All results below come from a machine-learned surrogate that estimates what the named method would give; none is a calculation or measurement. Some random noise has been added.

Within estimated r2SCAN, the energy of segregation (dopant at the optimal interface site minus dopant in the semiconductor) for a single Sb atom replacing Si at the boundary between Si(001) and a film of Nb3Ge (remark: an idealized interface) comes to -1.0 eV.
In this work, the incremental binding energy (separate cluster and interstitial minus the combined complex, all neutral) for the vacancy-centred Ge4V cluster in silicon with interstitial Zr attached at the estimated HSE06 level is 2.5 eV.
In this work, the neutral complex binding energy for the Te-on-N substitution and Al occupying one Ga site on neighbouring sites in GaN at the estimated HSE06 level is 1.2 eV.
At the estimated HSE06 level, the pair binding strength (energy by which the neutral pair lies below its separate neutral constituents) for the Sc_Si substitutional defect paired with the Ru_Si substitutional defect at nearest-neighbour distance in SiGe (F-43m) is 0.3 eV.
Evaluating the dopant segregation energy for As at a site normally held by Si at the junction of WSi2 and SiGe(001) (remark: an idealized interface) with estimated r2SCAN gives about -1.02 eV.
[estimated r2SCAN] The segregation energy per atom (most stable interface position minus a position inside the semiconductor) for vanadium at an interstitial site at the interface between Cr and Si(111) (remark: an idealized interface) is -3.1 eV.
Note on substitutional Se on the Si site where CuGa2 (relaxed from COD 1524302) meets Si(111) (remark: an idealized interface): interface segregation energy (referenced to the dopant inside the semiconductor, negative if the best interface site attracts it) with estimated r2SCAN is -1.68 eV.
